compound, space group, method, result
(151)-oriented Zr2V2Mo3Pt3W10 surface, Cmcm, ML-DFT (r2SCAN), surface energy per unit area 3.05 J m⁻²
CaYAgSe3, C2/m, ML-r2SCAN+rVV10, estimated electronic band gap 0.87 eV
Zr3TiSeS4, P63mc, ML-DFT (r2SCAN), unscreened plasma frequency 1.68 eV
hexagonal GaN(11-20)/MoSi2-type OsAl2(001) stack, -, ML-r2SCAN+rVV10 with HSE06 band edges, valence-band edge of the film above that of the substrate -1.63 eV